# A fitted model's guesses for real and hypothetical materials (not calculations)

Calculations on LaRh₂Ge₂ (P4/nmm, tetragonal) with ML-r2SCAN meta-GGA yield a plasma frequency of 3.82 eV.